Estimates for ideal, clean interfaces

{"formula": "film of NbP (103) on Nb3B4 (101)", "xc": "estimated r2SCAN+rVV10", "W_sep [J m-2]": 4.3}
{"formula": "film of Mo (110) on V3B4 (001)", "xc": "estimated r2SCAN+rVV10", "W_sep [J m-2]": 5.13}
{"formula": "film of ThGe (100) on Cu2O (111)", "xc": "estimated r2SCAN+rVV10", "remark": "this method failed a lab check: work of separation", "W_sep [J m-2]": 2.12}
{"formula": "film of BaF2 (110) on Ba2ZnN2 (001)", "xc": "estimated r2SCAN+rVV10", "W_sep [J m-2]": 0.81}